formula & space group & case & theory & result \\
\hline
YbIr$_3$B(111) & Pm$\bar{3}$m, cubic & - & ML-RPBE & adsorption energy of CH$_3$ calculated with the RPBE functional 0.28 eV \\
LaPd$_6$ThSe$_4$S$_4$(211) & P23, cubic & - & an ML model of the study of adsorption in HSE06 (starting from r2SCAN's structures) & adsorption energy E$_{ads}$ of S at the HSE06 level -0.69 eV \\
Fe$_2$CrLa$_2$(201) & P4/mbm, tetragonal & - & ML-BEEF-vdW, on RPBE's structures & BEEF-vdW-computed energy of adsorption for CO -2.04 eV \\
zinc-blende AlN(110) & - & - & ML-r²SCAN & E$_{ads}$ of COOH (r2SCAN) -0.92 eV \\
V4Zn3Ga & Im-3m & (110) surface & ML-RPBE & ΔE_H (RPBE) -0.74 eV \\
MnCr2SiHg10 & Ima2 & (121) surface & ML-RPBE & ΔE_O (RPBE) -0.21 eV \\
TiCoNiIn(311) & F$\bar{4}$3m, cubic & - & ML-r²SCAN & E$_{ads}$(N) from r2SCAN -1.97 eV \\
YPaS$_4$(001) & C2/m, monoclinic & - & an ML model of the study of adsorption in HSE06 (starting from r2SCAN's structures) & NH$_3$ adsorption energy (HSE06) -0.78 eV \\
CrTi3Se8 & R-3m & (0001) surface & an ML model of the study of adsorption in HSE06 (starting from r2SCAN+rVV10's structures) & CO adsorption energy (HSE06) -0.19 eV \\
Rb6BaB4MoH21Ir3 & Pbam & (211) surface & ML-RPBE & adsorption energy of CO calculated with the RPBE functional -0.85 eV \\
CaGeSi(11$\bar{2}$0) & R$\bar{3}$m, rhombohedral & - & ML-RPBE & ΔE_H (RPBE) -0.27 eV \\
Ba$_2$Ra$_6$AgRh$_3$O$_{12}$(010) & Cmmm, orthorhombic & - & an ML model of the study of adsorption in HSE06 (starting from r2SCAN's structures) & OH adsorption energy (HSE06) 0.41 eV \\
LiSc2Se4 & R-3m & (0001) surface & ML-RPBE & adsorption energy of CO calculated with the RPBE functional -0.14 eV \\
Nb6MnIn & Pm-3 & (312) surface & an ML model of the study of adsorption in HSE06 (starting from r2SCAN's structures) & OH adsorption energy (HSE06) -1.86 eV \\
Ba2Pt2Sb & Immm & (001) surface & ML-RPBE & ΔE_H (RPBE) -0.06 eV \\
LaFe$_6$Sn$_6$(11$\bar{2}$1) & P6/mmm, hexagonal & - & ML-RPBE & ΔE_C (RPBE) 2.05 eV \\
Zr$_4$Ag$_2$As$_3$Se$_3$(0001) & P312, trigonal & - & an ML model of the study of adsorption in HSE06 (starting from r2SCAN's structures) & adsorption energy E$_{ads}$ of H at the HSE06 level 0.42 eV \\
ScWMo$_4$(105) & C2/m, monoclinic & - & ML-RPBE & ΔE_H (RPBE) -0.83 eV \\
Mo$_{15}$Te$_{19}$(10$\bar{1}$0) & P$\bar{6}$m2, hexagonal & - & ML-r²SCAN & E$_{ads}$(H) from r2SCAN -0.12 eV \\
Rh(111) & - & - & ML-RPBE & adsorption energy of CO calculated with the RPBE functional -1.73 eV \\
Er$_3$MgO(001) & Pmmn, orthorhombic & - & ML-RPBE & ΔE_H (RPBE) -0.84 eV \\
La$_2$InSb$_4$(01$\bar{1}$1) & P$\bar{3}$m1, trigonal & - & ML-RPBE & ΔE_H (RPBE) 0.08 eV \\
Ca$_2$SiSn$_5$B$_4$Os$_4$(001) & I4/mmm, tetragonal & - & ML-RPBE & ΔE_N (RPBE) 0.37 eV \\
AlSb & F-43m & (110) surface & an ML model of the study of adsorption in HSE06 (starting from r2SCAN's structures) & adsorption energy E$_{ads}$ of C at the HSE06 level 4.23 eV \\